Estimated by a model fitted to DFT

At the surrogate HSE06 level, a complex of As in place of one N atom and an Y_Ga substitution in wurtzite GaN shows a binding energy (positive if they attract) (As_N(0) + Y_Ga(0) → As_N–Y_Ga(0)) of -0.37 eV.
According to ML-estimated HSE06, the Li_i defect and a single F interstitial side by side in monoclinic HfO2 has a binding energy (attraction positive) for F_i(-1) + Li_i(-1) → F_i–Li_i(-2) of 0.16 eV.
At the ML-estimated HSE06 level, a V_O vacancy next to a N atom at an interstitial site in alpha-quartz SiO2 shows a binding energy associated with v_O(0) + N_i(-1) → v_O–N_i(-1) of 0.76 eV.
According to ML-estimated HSE06, a nearest-neighbor pair of interstitial C and Bi at a C site in C [Fd-3m] has a binding energy of the neutral pair of 3.56 eV.
At the ML-predicted HSE06 level, Be occupying one In site next to the B-on-In substitution in zinc-blende InP [F-43m] shows a binding energy for E_F pinned at the conduction band's bottom of -0.16 eV.
At the ML-estimated HSE06 level, a single Te atom replacing As paired with interstitial Ni at nearest-neighbour distance in zinc-blende GaAs shows a binding energy at E_F = mid-gap of 0.05 eV.
According to ML-estimated HSE06, the Al_Mo-V_S complex in 2H-MoS2 [P63/mmc] has a reaction energy gain for Al_Mo(-2) + v_S(-1) → Al_Mo–v_S(-3) of 0.14 eV.
According to ML-predicted HSE06, a single Ba atom replacing In paired with a single Cu interstitial at nearest-neighbour distance in bixbyite In2O3 has a binding energy in the neutral charge state of 2.49 eV.